## amorphous SiO2/HfO2 stack with an oxide layer whose cations are 75% silver and 25% promethium
ML-r2SCAN results
remark: a learned potential made the glass; this method failed a lab check; the HfO2 is largely crystalline
threshold voltage shift: -0.891 V

## amorphous SiO2/HfO2 with an oxide layer of 75% P and 25% Pb
ML-r2SCAN results
remark: a learned potential made the glass; this method failed a lab check; the HfO2 is largely crystalline
threshold voltage shift: -0.700 V

## amorphous SiO2/HfO2 stack with an oxide layer whose cations are 75% radium and 25% titanium
ML-r2SCAN results
remark: a learned potential made the glass; this method failed a lab check; the HfO2 is largely crystalline
threshold voltage shift: -0.930 V

## amorphous SiO2/HfO2 with an oxide layer of 75% Sr and 25% Nb
ML-r2SCAN results
remark: a learned potential made the glass; this method failed a lab check; the HfO2 is largely crystalline
threshold voltage shift: -0.963 V

## amorphous SiO2/HfO2 with an oxide layer of 75% Lu and 25% Pr
ML-r2SCAN results
remark: a learned potential made the glass; this method failed a lab check; the HfO2 is largely crystalline
threshold voltage shift: -0.337 V

## amorphous SiO2/HfO2 with an oxide layer of 50% Ag and 50% La
ML-r2SCAN results
remark: a learned potential made the glass; this method failed a lab check; the HfO2 is largely crystalline
threshold voltage shift: -0.872 V

## amorphous SiO2/HfO2 stack with an oxide layer whose cations are 50% silver and 50% titanium
ML-r2SCAN results
remark: a learned potential made the glass; this method failed a lab check; the HfO2 is largely crystalline
threshold voltage shift: -0.639 V

## amorphous SiO2/HfO2 stack with an oxide layer whose cations are 75% calcium and 25% tantalum
ML-r2SCAN results
remark: a learned potential made the glass; this method failed a lab check; the HfO2 is largely crystalline
threshold voltage shift: -0.703 V

## amorphous SiO2/HfO2 with an oxide layer of 50% Eu and 50% P
ML-r2SCAN results
remark: a learned potential made the glass; this method failed a lab check; the HfO2 is largely crystalline
threshold voltage shift: -0.412 V

## amorphous SiO2/HfO2 interface modified by a layer of cerium oxide
ML-r2SCAN results
remark: a learned potential made the glass; this method failed a lab check; the HfO2 is largely crystalline
threshold voltage shift: -0.486 V

## amorphous SiO2/HfO2 stack with an oxide layer whose cations are 50% boron and 50% europium
ML-r2SCAN results
remark: a learned potential made the glass; this method failed a lab check; the HfO2 is largely crystalline
threshold voltage shift: -0.340 V

## amorphous SiO2/HfO2 with an oxide layer of 75% C and 25% Ge
ML-r2SCAN results
remark: a learned potential made the glass; this method failed a lab check; the HfO2 is largely crystalline
threshold voltage shift: -0.465 V